Estimates, from a fitted model

# ML-estimated bandgap [electron volts]; ML-estimated formation enthalpy [eV/atom]; ML-estimated average volume per atom [Å³]
RbGeF3 is 5.16, -2.59, 19.5
Bi$_{0.87}$Sb$_{1.13}$Te$_2$S is 0.31, -0.19, 30
LiBiWSeO$_4$ is 1.87, -1.72, 15.3
In$_{1.8}$Ga$_{0.2}$AlP$_3$ [No. 119] is 2.19, -0.49, 23
Al$_{0.71}$Ga$_{0.29}$As is 2.18, -0.55, 23
Cs$_3$SbP$_3$Se$_9$ is 1.91, -0.66, 33
RbSb(AsO$_4$)$_2$ is 3.84, -1.63, 15.4
Ba$_2$Ni$_{0.21}$Zn$_{0.79}$TeO$_6$ is 3.56, -2.30, 13.8